Crystal, Symmetry, Functional, Remark, Result
"amorphous Zr–Te–S (43 at.% Zr, 51 at.% Te and 6 at.% S)", -, ML-r2SCAN+rVV10, a learned potential made the glass, tensile modulus 48.0 GPa
NbAsS5, C2/m, ML-r2SCAN+rVV10, -, E_f -0.50 eV/atom